# Machine-learning estimates for possibly hypothetical materials (not simulated directly)

## Ca3O(CO4) (space group No. 62)
ML-r²SCAN results
estimated VBM–CBM gap: 4.91 eV

## Li12CuAu12In4Ge16 (space group I-43m), (100) surface
ML-r²SCAN results
electron work function: 4.05 eV

## ScGa2AsTe3(11-20) slab (space group No. 156)
ML-r2SCAN+rVV10 results
IP: 5.15 eV

## amorphous La0.8Zr0.2OxNy (N/(N+O) = 0.05)
ML-r²SCAN results
remark: a learned potential made the glass
static k value: 26.6

## InP0.375Sb0.625–InSb heterointerface on a (001) In0.5625Al0.4375Sb substrate
ML-HSE06 + spin-orbit coupling results
remark: this method failed a lab check
valence band offset E_v(InP0.375Sb0.625) − E_v(InSb): -0.29 eV

## Sc2CuAg (space group P4/mmm), (201) surface
ML-r²SCAN results
surface energy σ: 1.40 J/m2

## CaAg5In (space group No. 139)
ML-r²SCAN results
plasma frequency ω_p: 5.64 eV

## KTaO3/LaAl0.5Y0.5O3 on SrTiO3(001)
an ML model of a dielectric-dependent hybrid + spin-orbit coupling results
remark: this method failed a lab check
valence band offset E_v(KTaO3) − E_v(LaAl0.5Y0.5O3): -0.09 eV

## ZrCrAs(010) slab (space group No. 62)
ML-RPBE results
adsorption energy of CO calculated with the RPBE functional: -2.01 eV

## Ba2Pt2In3Sn (space group No. 8)
ML-r²SCAN results
estimated VBM–CBM gap: 0.00 eV

## YZn3 on H-terminated diamond(111)
ML-r2SCAN with HSE06 band edges results
remark: this method failed a lab check
φ_Bn: 4.31 eV

## Ba8GaAg7F44 (space group No. 11)
ML-r2SCAN+U results
bulk elastic modulus: 44.0 GPa

## MnPt5(010) slab (space group No. 65)
ML-r²SCAN results
electron work function: 5.44 eV

## TlScCr2O8 (space group No. 12)
ML-r2SCAN+U results
electron band mass: 1.82 m_e

## YVO4 (space group No. 63), F_O
ML-r2SCAN with HSE06 band edges results
remark: further charges may be stable
(+1/0) level relative to the valence band maximum: 3.41 eV

## YV6S8 (space group P2/m), (111) surface
ML-r²SCAN results
surface energy σ: 0.91 J/m2